Estimated by a model fitted to DFT

crystal; theory; interface separation energy [J/m^2]
tetragonal TiAl(110) with a D03 Fe3Si(111) overlayer; surrogate r2SCAN+rVV10; 3.54
cubic ZrB12(100) with a cubic LaRh2(110) overlayer; surrogate r2SCAN+rVV10; 3.64